{"compound": "ZrTlClS3", "space_group": "#1", "method": "ML-hybrid DFT (HSE06)", "predicted band gap [eV]": 2.04}
{"compound": "ZnMgSrTeO6", "space_group": "#2", "method": "ML-DD-r2SCANH", "predicted band gap [eV]": 5.71}
{"compound": "K2MnFe2(PO4)3", "space_group": "C2/c", "method": "ML-hybrid DFT (HSE06)", "predicted band gap [eV]": 1.46}
{"compound": "Zr2Lu2O7", "space_group": "#227", "method": "ML-GW (G₀W₀@HSE06)", "predicted band gap [eV]": 5.23}
{"compound": "Ca6MnV10O25", "space_group": "C2/c", "method": "ML-hybrid DFT (HSE06)", "predicted band gap [eV]": 2.02}
{"compound": "Ti3K3P5", "space_group": "#36", "method": "ML-hybrid DFT (HSE06)", "predicted band gap [eV]": 0.86}
{"compound": "Na2Tl16TePd2I18", "space_group": "P-4m2", "method": "ML-hybrid DFT (HSE06)", "predicted band gap [eV]": 1.25}
{"compound": "Mg5Si2N6", "space_group": "C2", "method": "ML-hybrid DFT (HSE06)", "predicted band gap [eV]": 3.73}
{"compound": "V2Zr2Te3O3", "space_group": "#64", "method": "ML-hybrid DFT (HSE06)", "predicted band gap [eV]": 1.07}
{"compound": "AuTiSe2", "space_group": "I4/mcm", "method": "ML-hybrid DFT (HSE06)", "predicted band gap [eV]": 0.00}
{"compound": "Mo2WN6", "space_group": "#166", "method": "ML-hybrid DFT (HSE06)", "predicted band gap [eV]": 0.70}
{"compound": "Tl3O6H4F", "space_group": "#11", "method": "ML-HSE06+D3", "predicted band gap [eV]": 1.69}
{"compound": "elpasolite GdNaRb2F6", "method": "ML-hybrid DFT (HSE06)", "predicted band gap [eV]": 8.71}
{"compound": "Zn5As2S10", "space_group": "#21", "method": "ML-DD-r2SCANH with spin-orbit coupling", "predicted band gap [eV]": 2.76}
{"compound": "Fe4TePd2Se2O18", "space_group": "C2", "method": "ML-hybrid DFT (HSE06)", "predicted band gap [eV]": 2.19}
{"compound": "PbSnS4", "space_group": "#82", "method": "ML-hybrid DFT (HSE06)", "predicted band gap [eV]": 2.01}